Output of a DFT surrogate for known or invented materials:

Ni3Tl (Pm-3m), (111) surface | ML-RPBE | adsorption energy of C by RPBE 1.9 eV
junction between Si1−xGex (x = 0.125) and Si0.6875Ge0.25Sn0.0625 grown on Si(001) | ML-HSE06 + spin-orbit coupling (remark: this method failed a lab check) | electron barrier from the first layer into the second 0.0 eV
HgVO3F (Pnma) | ML-r2SCAN+rVV10 | mean electron mass 3 m_e
Ba4MgC4N8F2 (I-4) | ML-DFT-r2SCAN | predicted band gap 4.2 eV
Nb (Im-3m), dilute Cr solute | ML-DFT-r2SCAN | heat of solution from its element 0.4 eV
Au2MgO4 (I41/a), native Mg interstitial | ML-r2SCAN with HSE06 band edges (remark: further charges may be stable) | transition level above valence band (+1/0) 2.3 eV
TixZr1−xO2 (x = 0.6) in contact with Ge | ML-r2SCAN with hybrid band edges (remark: a learned potential made the glass; this method failed a lab check) | electron barrier 1.4 eV
SrSiP2O8 (C2/m) | ML-DFT-r2SCAN | bulk modulus 94 GPa
Si2RuO6 (Pc) | ML-DFT-r2SCAN | predicted band gap 0.5 eV
BiY3Te6 (Cmc21) | ML-r2SCAN+rVV10 | predicted band gap 0.9 eV
In0.1875Ga0.8125Sb/MgS0.625Se0.375 on InP(001) | ML-HSE06 + spin-orbit coupling (remark: this method failed a lab check) | electron barrier from the first layer into the second 0.4 eV
4H-type SiC(10−10)/W(110) interface | ML-r2SCAN+rVV10 (remark: this method failed a lab check) | work of separation 4.2 J/m²
Be2ZnSe3 (Fdd2), (100) surface, from the bulk band edges | ML-DFT-r2SCAN | ionization energy 6.1 eV
Pd8Nb2Ge (Immm), (011) surface | ML-RPBE | adsorption energy of S by RPBE -1.7 eV
HfSi on AlN(0001) | ML-DFT-r2SCAN | interface energy 2.3 J/m²
CoAs4Ru (C2/m) | ML-DFT-r2SCAN (remark: without LO-TO splitting) | top optical phonon 304 cm-1
InK2Rb3Br6 (C2/m) | ML-r2SCAN+rVV10 | mean electron mass 0.8 m_e
Ba2GeZrO6 (Fm-3m) | ML-DFT-r2SCAN | bulk modulus 176 GPa
amorphous Zr66Fe34 oxynitride with 65% N | ML-r2SCAN+rVV10 (remark: a learned potential made the glass) | Young's modulus 143 GPa
Ga2PdHo (Cmcm) | ML-DFT-r2SCAN | bulk modulus 109 GPa
SrSn0.75Ge0.25O3/KTaO3 on CaZrO3(001) | an ML model of a dielectric-dependent hybrid + spin-orbit coupling (remark: this method failed a lab check) | hole barrier from the first layer into the second -0.3 eV
Pb5Sn6Ni5Co9O40 (Cc) | ML-r2SCAN+U | hole mass 7 m_e
Pd8Ni3Fe3La (P-421m) | ML-r2SCAN+rVV10 | energy of formation -0.2 eV/atom
ordered In0.75Al0.25As (P-43m), Ti substitutional on Al, in the growth that favours it most | ML-r2SCAN+rVV10 with HSE06 band edges (remark: further charges may be stable) | formation energy with Fermi level in mid gap 1.2 eV